| compound | symmetry | method | result |
|---|---|---|---|
| Y$_{6}$Sb$_{5}$As | No. 12 | ML-r2SCAN+rVV10 | imaginary part of the interband dielectric function at 0.5 eV 1.68 |
| SrRuIrO6 | P-4 | ML-DFT (r2SCAN) | stiffness matrix element C$_{33}$ 88 GPa |
| AgCoSc$_{4}$ | No. 15 | ML-DFT (r2SCAN) | V/N 20.8 Å3/atom |
| LiTa5Zn6O19 | C2/c | ML-DFT (r2SCAN) | F$_{vib}$(200 K) 53.6 meV/atom |